Task: estimate the ML-DFT-PBEsol result for KLiGaBH (space group C2).
Answer: resistivity at 300 K 23 μΩ cm

Task: estimate the ML-DFT-r2SCAN result for Ti2CdN (space group P6_3/mmc).
Answer: resistivity at 300 K 22 μΩ cm

Q: What does ML-DFT-PBEsol give for Ba8Pt3Bi3 (space group R3)?
A: The resistivity at 300 K is 235 μΩ cm.

Q: What does ML-PBEsol + SOC give for LaIrAs3 (space group I4mm)?
A: The resistivity at 300 K is 41 μΩ cm.

Task: estimate the ML-DFT-r2SCAN result for AlNi2CuFe2 (space group Cmmm).
Answer: resistivity at 300 K 9 μΩ cm

Task: estimate the ML-DFT-PBEsol result for YSc5Mg6 (space group Immm).
Answer: resistivity at 300 K 38 μΩ cm

Q: What does ML-DFT-r2SCAN give for La2Cu2P (space group P4/mbm)?
A: The resistivity at 300 K is 105 μΩ cm.

Task: estimate the ML-DFT-r2SCAN result for GaHf4N3 (space group P6_3/mmc).
Answer: resistivity at 300 K 41 μΩ cm

Q: What does ML-DFT-r2SCAN give for Zr6AlP2 (space group P-1)?
A: The resistivity at 300 K is 73 μΩ cm.

Q: What does ML-DFT-r2SCAN give for Yb2MnSi2 (space group P4/mbm)?
A: The resistivity at 300 K is 56 μΩ cm.

Q: What does ML-DFT-PBEsol give for Mo5Ge4 (space group Pnma)?
A: The resistivity at 300 K is 106 μΩ cm.

Task: estimate the ML-DFT-r2SCAN result for Ba2In7Ge (space group P4mm).
Answer: resistivity at 300 K 32 μΩ cm

Task: estimate the ML-PBEsol + SOC result for Fe16Co2GePb3 (space group I4mm).
Answer: resistivity at 300 K 30 μΩ cm

Task: estimate the ML-DFT-r2SCAN result for Mg2Ti2C (space group P-3m1).
Answer: resistivity at 300 K 16 μΩ cm

Q: What does ML-DFT-r2SCAN give for LuThIr4 (space group F-43m)?
A: The resistivity at 300 K is 65 μΩ cm.

Task: estimate the ML-DFT-r2SCAN result for Ba3Mg7Ga4 (space group Immm).
Answer: resistivity at 300 K 75 μΩ cm

Q: What does ML-DFT-PBEsol give for Tb2InNi4Sb9Pd2 (space group I-4)?
A: The resistivity at 300 K is 46 μΩ cm.

Task: estimate the ML-DFT-r2SCAN result for BaPd2As4 (space group I4/mmm).
Answer: resistivity at 300 K 56 μΩ cm

Q: What does ML-DFT-PBEsol give for Co2AuCu (space group Fm-3m)?
A: The resistivity at 300 K is 5 μΩ cm.

Q: What does ML-PBEsol + SOC give for Hf2Ga2N (space group P63/mmc)?
A: The resistivity at 300 K is 30 μΩ cm.

Task: estimate the ML-DFT-r2SCAN result for Si3BiPd5C4 (space group C2).
Answer: resistivity at 300 K 36 μΩ cm

Task: estimate the ML-DFT-r2SCAN result for LuGe6Te (space group Immm).
Answer: resistivity at 300 K 33 μΩ cm

Q: What does ML-PBEsol + SOC give for Pt2Se (space group P-4m2)?
A: The resistivity at 300 K is 23 μΩ cm.

Task: estimate the ML-DFT-PBEsol result for Ta2Ga2Fe21Pt3 (space group Pnma).
Answer: resistivity at 300 K 51 μΩ cm